Learned estimates of DFT results for known or invented materials (not simulated directly):

Compound	Method	Remark	n-type Schottky barrier height [eV]
LaGa2–BP(001) interface	ML-r²SCAN with HSE06 band edges	this method failed a lab check	0.91
YIr2–CdS(10-10) interface	ML-r²SCAN with HSE06 band edges	this method failed a lab check	-0.04
WN–Ge(111) interface	ML-r²SCAN with HSE06 band edges	this method failed a lab check	0.46
MnNi3–InGaAs2(001) interface	ML-r²SCAN with HSE06 band edges	this method failed a lab check	-0.03
PdCu–BeTe(001) interface	ML-r²SCAN with HSE06 band edges	this method failed a lab check	1.96
Ti5Te4 on Ga2AsP(110)	ML-r²SCAN with HSE06 band edges	this method failed a lab check	1.05
Pd2As–AlGaN2(0001) interface	ML-r²SCAN with HSE06 band edges	this method failed a lab check	1.77
Cr3Ga–InP(100) interface	ML-r²SCAN with HSE06 band edges	this method failed a lab check	0.36
Pt3Si–6H-SiC(0001) interface	ML-r²SCAN with HSE06 band edges	this method failed a lab check	1.63
MoNi3–Si(100) interface, with segregated Ge	ML-r²SCAN with HSE06 band edges	this method failed a lab check	0.55
Cu–β-Ga2O3(-201) interface	ML-r²SCAN with HSE06 band edges	this method failed a lab check	0.96
ScZn on CdTe(001)	ML-r²SCAN with HSE06 band edges	this method failed a lab check	0.25